At the ML-r²SCAN + spin-orbit coupling level, SrSnO2 (space group Pmc21) shows a spin splitting of the valence band of 0.00 meV.
According to ML-r²SCAN + spin-orbit coupling, Ca2BeZrS5 (space group Cmc21) has a spin splitting of the valence band of 0.04 meV.
At the ML-r²SCAN + spin-orbit coupling level, Al2Te2S (space group I41md) shows a spin splitting of the valence band of 0.21 meV.
According to ML-r²SCAN + spin-orbit coupling, CsIn3W2O8(OH)6 (space group R-3) has a spin splitting of the valence band of 0.00 meV.
According to ML-r²SCAN + spin-orbit coupling, Ba11In6Ge2Se3O21 (space group P4/mmm) has a spin splitting of the valence band of 0.00 meV.
According to ML-r²SCAN + spin-orbit coupling, CsRbCoS2 (space group Imm2) has a spin splitting of the valence band of 0.14 meV.
At the ML-r²SCAN + spin-orbit coupling level, KYLuTlI8 (space group C2/m) shows a spin splitting of the valence band of 0.00 meV.
At the ML-r²SCAN + spin-orbit coupling level, RbMoO2F3 (space group Imma) shows a spin splitting of the valence band of 0.00 meV.
At the ML-r²SCAN + spin-orbit coupling level, CsKPtS2 (space group Imm2) shows a spin splitting of the valence band of 0.43 meV.
At the ML-r²SCAN + spin-orbit coupling level, Tl2RhBr5 (space group C2) shows a spin splitting of the valence band of 20.85 meV.
At the ML-r²SCAN + spin-orbit coupling level, AlNbO4 (space group F-43m) shows a spin splitting of the valence band of 0.01 meV.
At the ML-r²SCAN + spin-orbit coupling level, C15H14N2O3 (space group P4/n) shows a spin splitting of the valence band of 0.00 meV.